Task: estimate the ML-r2SCAN meta-GGA result for trigonal Ge₂Si₅As in P3̄m1, No. 164.
Answer: total infrared intensity 266 km/mol

Q: What does ML-r2SCAN meta-GGA give for monoclinic PdSe₂O₆ in P2₁/c, No. 14?
A: The total infrared intensity is 6672 km/mol.

Task: estimate the ML-r2SCAN meta-GGA result for triclinic Ta₇Sr₇TeN₇O₁₇ in P1̄, No. 2.
Answer: total infrared intensity 38975 km/mol

Task: estimate the ML-r2SCAN meta-GGA result for orthorhombic AuBaON in Pca2₁, No. 29.
Answer: total infrared intensity 2065 km/mol

Q: What does ML-r2SCAN+rVV10 and r2SCAN give for rhombohedral Zn₂P₂S₆ in R3̄, No. 148?
A: The total infrared intensity is 3136 km/mol.

Q: What does ML-r2SCAN meta-GGA give for monoclinic W₃Lu₂O₁₂ in C2/c, No. 15?
A: The total infrared intensity is 14391 km/mol.

Task: estimate the ML-r2SCAN+U and HSE06 result for Mn3FeH8Cl16 in P-31m.
Answer: total infrared intensity 12332 km/mol

Q: What does ML-r2SCAN+rVV10 and r2SCAN give for orthorhombic CsTe₂S₄ in Pmmm, No. 47?
A: The total infrared intensity is 2441 km/mol.

Task: estimate the ML-r2SCAN meta-GGA result for tetragonal InMg₂AgSe₄ in I4̄2m, No. 121.
Answer: total infrared intensity 1674 km/mol

Task: estimate the ML-r2SCAN+U and HSE06 result for orthorhombic Ni₁₂Zn₃BaO₁₆ in Pba2, No. 32.
Answer: total infrared intensity 16211 km/mol

Task: estimate the ML-r2SCAN meta-GGA result for tetragonal Be₂Li₄K₂Se₅ in P4₂/mnm, No. 136.
Answer: total infrared intensity 4031 km/mol

Task: estimate the ML-r2SCAN meta-GGA result for triclinic La₂CaCSO₅ in P1̄, No. 2.
Answer: total infrared intensity 8923 km/mol

Task: estimate the ML-PBEsol+U result for triclinic IrCo₄O₅ in P1̄, No. 2.
Answer: total infrared intensity 5387 km/mol

Q: What does ML-r2SCAN meta-GGA give for cubic Lu₃LaO₆ in Ia3̄, No. 206?
A: The total infrared intensity is 8125 km/mol.

Task: estimate the ML-r2SCAN+rVV10 and r2SCAN result for hexagonal CdOHCl in P6₃mc, No. 186.
Answer: total infrared intensity 1286 km/mol

Q: What does ML-r2SCAN and HSE06 give for Ba2Nd(BO3)2Cl in P21/m?
A: The total infrared intensity is 8727 km/mol.